| Crystal | Space group | Case | Method | Remark | Result |
|---|---|---|---|---|---|
| NaCrP₂S₆ | P2₁/c | S vacancy hopping, ion charge: -2, path: the easiest | ML-r2SCAN+rVV10 on a learned potential's paths | - | migration energy 0.99 eV |
| BaPdSe₂ | Cmcm | neutral Se vacancy defect, Se-rich | ML-r2SCAN | - | formation energy E_f 2.05 eV |
| Pt₁₂PbSn₆ | R-3 | - | ML-r2SCAN+rVV10 | - | predicted bandgap 0.00 eV |
| MgRhB | P6222 | - | ML-r2SCAN | - | predicted bandgap 0.00 eV |
| Sr₄AgAuO₆ | Cmcm | Au-on-Sr antisite defect | ML-HSE06 | further charges may be stable | acceptor level (0/1−) above Ev 0.70 eV |
| orthorhombic Ta₃N₅(110)/cubic CsF(100), fit 2 | - | - | ML-r2SCAN+rVV10 | this method failed a lab check | work of separation 0.84 J/m² |
| amorphous P–Al–Y–O–N (22.5 at.% P, 5.2 at.% Al, 4.5 at.% Y, 61.7 at.% O and 6.1 at.% N) | - | - | ML-r2SCAN | a learned potential made the glass | static dielectric constant 6.09 |
| Zn₂Hf₃S₆ | P-3m1 | - | ML-HSE06 | - | predicted bandgap 0.00 eV |